Surrogate-model predictions

Within estimated r²SCAN+rVV10, DyH₂(111) covered by WB₂(0001) is found to have an interfacial work of separation of 2.99 J/m^2.
ScPd₃(111) covered by ScAl₃(111) was studied in estimated r²SCAN+rVV10, where its interfacial work of separation equals 3.69 J/m^2.
Within estimated r²SCAN+rVV10, Pd(111) on Ta-ended TaN(10−11) (tungsten carbide structure) (remark: this method has passed no lab check, and failed one on pairs that react) is found to have an interfacial work of separation of 5 J/m^2.
CaO(110) covered by In(101) was studied in estimated r²SCAN+rVV10 (remark: this method failed a lab check: a work of adhesion's change between two substrates), where its interfacial work of separation equals 1.21 J/m^2.
Within estimated r²SCAN+rVV10, Cmc21 WP2(010) on I41md TaP(103) is found to have an interfacial work of separation of 1.9 J/m^2.
Within estimated r²SCAN+rVV10, Pbcn W2C(101) on Cmcm CaSO4(100) (remark: this method failed a lab check: work of separation) is found to have an interfacial work of separation of 1 J/m^2.
Within estimated r²SCAN+rVV10, I4/mmm NbPd3(112) on Cmcm HfSi2(001) is found to have an interfacial work of separation of 3.65 J/m^2.
Within estimated r²SCAN+rVV10, R-3m PdCoO2(0001) on Pnma PtSi(100) is found to have an interfacial work of separation of 4.63 J/m^2.
Within estimated r²SCAN+rVV10, Pm-3m Ni3Si(100) on I4/m Ta4N5(001) is found to have an interfacial work of separation of 3.45 J/m^2.
AlN(112̄0) covered by BeS(110) was studied in estimated r²SCAN+rVV10, where its interfacial work of separation equals 0.83 J/m^2.
O-terminated PdCoO₂(0001) covered by Ca(001) was studied in estimated r²SCAN+rVV10 (remark: this method has passed no lab check, and failed one on pairs that react), where its interfacial work of separation equals 4.91 J/m^2.
Cmc21 Si2N2O(010) on Fm-3m SrCl2(111) was studied in estimated r²SCAN+rVV10, where its interfacial work of separation equals 0.78 J/m^2.
Within estimated r²SCAN+rVV10, AgAlTe₂(110) covered by PrMg₂(110) (remark: this method failed a lab check: work of separation) is found to have an interfacial work of separation of 1.69 J/m^2.
Fm-3m ThN(100) on P42/nmc HfO2(001) was studied in estimated r²SCAN+rVV10 (remark: this method failed a lab check: work of separation), where its interfacial work of separation equals 2.37 J/m^2.
CuAlSe₂(103) covered by TiAl(001) was studied in estimated r²SCAN+rVV10 (remark: this method failed a lab check: work of separation), where its interfacial work of separation equals 2.84 J/m^2.
Within estimated r²SCAN+rVV10, PbSe(100) covered by HgPo(100) (remark: this method failed a lab check: work of separation) is found to have an interfacial work of separation of 0.77 J/m^2.
Within estimated r²SCAN+rVV10, Mg₂Sn(110) covered by Rh₂S₃(001) is found to have an interfacial work of separation of 1.82 J/m^2.
P42/mnm RuO2(110) on Fm-3m TiC(100) was studied in estimated r²SCAN+rVV10, where its interfacial work of separation equals 2.66 J/m^2.
Within estimated r²SCAN+rVV10, SrNbO₃(010) covered by TiAl₃(001) is found to have an interfacial work of separation of 2.54 J/m^2.
Within estimated r²SCAN+rVV10, Cu₆Sn₅(001) covered by LaCu₂(101̄1) is found to have an interfacial work of separation of 2.25 J/m^2.
SrHfO₃(010) covered by TiO(201̄) was studied in estimated r²SCAN+rVV10 (remark: this method failed a lab check: work of separation), where its interfacial work of separation equals 2.28 J/m^2.
Co(0001) on TaB(101) (CrB structure) was studied in estimated r²SCAN+rVV10 (remark: this method has passed no lab check, and failed one on pairs that react), where its interfacial work of separation equals 4 J/m^2.
Pm-3m RuAl(110) on Fm-3m Co(100) was studied in estimated r²SCAN+rVV10, where its interfacial work of separation equals 4.57 J/m^2.
Within estimated r²SCAN+rVV10, Pd₄Se(100) covered by Ti₃AlN(110) is found to have an interfacial work of separation of 5.19 J/m^2.